Machine-learning estimates for materials that may not exist

Ca4PdIn3 (space group No. 166) by ML-r2SCAN -> bulk elastic modulus 41.5 GPa
Sr15MgCu8O24 (space group No. 5) by ML-r2SCAN+U -> bulk elastic modulus 108 GPa
CaAl3Si2Mo4C (space group No. 187) by ML-r2SCAN -> bulk elastic modulus 154 GPa
SrSi7Sb10 (space group No. 205) by ML-r2SCAN -> bulk elastic modulus 41.0 GPa
CrCoRuPt (space group No. 47) by ML-r2SCAN -> bulk elastic modulus 199 GPa
Al2ScSe4 (space group P-3m1) by ML-r2SCAN+rVV10 -> bulk elastic modulus 35.9 GPa
Na5GaCo2Ni2V6O24 (space group No. 15) by ML-r2SCAN -> bulk elastic modulus 96 GPa
La3IrSn3 (space group No. 59) by ML-r2SCAN -> bulk elastic modulus 65 GPa
Sr6AcMg6CNO14 (space group No. 2) by ML-r2SCAN -> bulk elastic modulus 104 GPa
Zr3Sc30Mo4N39 (space group No. 227) by ML-r2SCAN+rVV10 -> bulk elastic modulus 220 GPa
ordered K0.5Li0.5Ga4VO9 (space group No. 164) by ML-r2SCAN -> bulk elastic modulus 72 GPa
HfCoRh2Ag2 (space group No. 62) by ML-r2SCAN -> bulk elastic modulus 157 GPa
TbAgSn (space group No. 189) by ML-r2SCAN -> bulk elastic modulus 80 GPa
BaCo (space group No. 63) by ML-r2SCAN -> bulk elastic modulus 20.0 GPa
Sc4Cu2AuAl (space group R-3m) by ML-r2SCAN -> bulk elastic modulus 96 GPa
CaY7Sb2CO4 (space group Pm-3m) by ML-r2SCAN -> bulk elastic modulus 104 GPa